Machine-learning estimates, not calculations

Task: estimate the ML-r2SCAN+rVV10 result for Cmcm TaB(111) on I4/mcm BaTe2(101) (remark: this method failed a lab check: work of separation).
Answer: work of separation 1.84 J/m²

Q: What does ML-r2SCAN+rVV10 give for I4/mcm Ta2Ni(101) on Fm-3m Pb(100)?
A: The work of separation is 2.56 J/m².

Task: estimate the ML-r2SCAN+rVV10 result for Fm-3m Pt (110) on an Im-3m Fe (110) substrate.
Answer: work of separation 5.03 J/m²

Task: estimate the ML-r2SCAN+rVV10 result for P4<sub>2</sub>/mcm AgTaF<sub>6</sub> (001) on a R-3c Fe<sub>2</sub>O<sub>3</sub> (10-11) substrate.
Answer: work of separation 1 J/m²